Surrogate-model predictions

Calculations on C2/m Hf2Te(100) on Pm-3m RuAl(110) with ML-predicted r2SCAN+rVV10 yield a separation work of 2.8 J/m^2.

Calculations on Sr3Sn2O7(100) (Cmcm) with a copper dialuminide (110) (I4/mcm) overlayer with ML-predicted r2SCAN+rVV10 (remark: this method failed a lab check: work of separation) yield a separation work of 1.5 J/m^2.

With ML-predicted r2SCAN+rVV10, we obtain for lead selenide (100) (Fm-3m) with a potassium bromide (100) (Fm-3m) overlayer a separation work of 0.2 J/m^2.

Calculations on lanthanum copper oxyselenide (100) (P4/nmm) with a hafnium tritelluride (001) (P21/m) overlayer with ML-predicted r2SCAN+rVV10 (remark: this method failed a lab check: work of separation) yield a separation work of 0.5 J/m^2.

Calculations on cobalt distannide (101) (I4/mcm) with a calcium(111) (Fm-3m) overlayer with ML-predicted r2SCAN+rVV10 yield a separation work of 1.7 J/m^2.

Calculations on calcium tungstate (001) (I41/a) with a zirconium diboride (0001) (P6/mmm) overlayer with ML-predicted r2SCAN+rVV10 (remark: this method failed a lab check: work of separation) yield a separation work of 2 J/m^2.

Calculations on potassium azide (100) (I4/mcm) with a sodium(111) (Im-3m) overlayer with ML-predicted r2SCAN+rVV10 (remark: this method failed a lab check: work of separation) yield a separation work of 0.3 J/m^2.

Calculations on antimony selenide (100) (Pnma) with a copper disulfide (110) (Pa-3) overlayer with ML-predicted r2SCAN+rVV10 (remark: this method failed a lab check: work of separation) yield a separation work of 0.4 J/m^2.

Calculations on Fm-3m PrH2(111) on P42/mnm Ti2N(111) with ML-predicted r2SCAN+rVV10 yield a separation work of 2 J/m^2.

With ML-predicted r2SCAN+rVV10, we obtain for TbZn(111) (Pm-3m) with an YZn(111) (Pm-3m) overlayer a separation work of 3 J/m^2.

Calculations on Pm-3m AuZn(110) on P4/mmm TaRu(110) with ML-predicted r2SCAN+rVV10 yield a separation work of 3.8 J/m^2.

Calculations on Pd2Ge(10-10) (P-62m) with a tantalum arsenide (001) (I41md) overlayer with ML-predicted r2SCAN+rVV10 yield a separation work of 4.5 J/m^2.

With ML-predicted r2SCAN+rVV10, we obtain for NdHg(110) (Pm-3m) with a Zr3O(10-11) (R-3c) overlayer a separation work of 2.4 J/m^2.

With ML-predicted r2SCAN+rVV10, we obtain for zirconium carbide (100) (Fm-3m) with a scandium digermanide (021) (Cmcm) overlayer a separation work of 2.1 J/m^2.

With ML-predicted r2SCAN+rVV10, we obtain for the palladium(111)/B-terminated niobium diboride (0001) (aluminium diboride type) interface (remark: this method has passed no lab check, and failed one on pairs that react) an ideal work of separation (W_sep) of 4.2 J/m^2.

Calculations on Pnma Ru2Si(001) on P21212 Pd7Se4(110) with ML-predicted r2SCAN+rVV10 yield a separation work of 3 J/m^2.

Calculations on the nickel monoaluminide (110)/V-terminated SrVO3(001) (cubic perovskite type) interface with ML-predicted r2SCAN+rVV10 (remark: this method has passed no lab check, and failed one on pairs that react) yield an ideal work of separation (W_sep) of 1.5 J/m^2.

Calculations on Nb3B4(001) (Immm) with an aluminum(100) (Fm-3m) overlayer with ML-predicted r2SCAN+rVV10 yield a separation work of 3.9 J/m^2.

Calculations on Sb2Te2Se(0001) (R-3m) with a palladium monogermanide (101) (Pnma) overlayer with ML-predicted r2SCAN+rVV10 (remark: this method failed a lab check: work of separation) yield a separation work of 0.9 J/m^2.

Calculations on magnesium germanium nitride (100) (Pna21) with a Ta2Se3(10-1) (P21/m) overlayer with ML-predicted r2SCAN+rVV10 (remark: this method failed a lab check: work of separation) yield a separation work of 0.9 J/m^2.

Calculations on InGaO3(0001) (P63/mmc) with a lanthanum fluorosulfide (001) (P4/nmm) overlayer with ML-predicted r2SCAN+rVV10 yield a separation work of 0.9 J/m^2.

Calculations on P42/mnm CoGa3(111) on F-43m GaSb(111)A with ML-predicted r2SCAN+rVV10 (remark: this method failed a lab check: work of separation) yield a separation work of 1.5 J/m^2.

With ML-predicted r2SCAN+rVV10, we obtain for P63/mmc TiSe(10-10) on Cmc21 Rb2Se3(010) (remark: this method failed a lab check: work of separation) a separation work of 0.6 J/m^2.

Calculations on I-42d AgAlTe2(110) on Pna21 BeSiN2(100) with ML-predicted r2SCAN+rVV10 yield a separation work of 1.8 J/m^2.

Calculations on YPt3(100) (Pm-3m) with a niobium nitride (10-10) (P-6m2) overlayer with ML-predicted r2SCAN+rVV10 yield a separation work of 2.8 J/m^2.

Calculations on LaZn(110) (Pm-3m) with a manganese arsenide (10-11) (P63/mmc) overlayer with ML-predicted r2SCAN+rVV10 yield a separation work of 2.2 J/m^2.

With ML-predicted r2SCAN+rVV10, we obtain for the zirconium(0001)/vanadium disilicide (0001) (C40 type) interface (remark: this method has passed no lab check, and failed one on pairs that react) an ideal work of separation (W_sep) of 4 J/m^2.

Calculations on the titanium(0001)/N-terminated ditantalum nitride (−12−11) (ε-Fe2N type) interface with ML-predicted r2SCAN+rVV10 (remark: this method has passed no lab check, and failed one on pairs that react) yield an ideal work of separation (W_sep) of 4.7 J/m^2.

With ML-predicted r2SCAN+rVV10, we obtain for Pnnm CrB4(100) on Cmc21 Bi2GeO5(110) (remark: this method failed a lab check: work of separation) a separation work of 3.2 J/m^2.

With ML-predicted r2SCAN+rVV10, we obtain for R-3m Tl2O(0001) on F-43m BP(100) a separation work of 0.5 J/m^2.

With ML-predicted r2SCAN+rVV10, we obtain for Fd-3m TiW(100) [bcc (100)] on F-43m ZrCoBi(110) (remark: this method failed a lab check: work of separation) a separation work of 3 J/m^2.

Calculations on silver aluminum selenide (101) (I-42d) with an iron palladium (101) (P4/mmm) overlayer with ML-predicted r2SCAN+rVV10 (remark: this method failed a lab check: work of separation) yield a separation work of 1.4 J/m^2.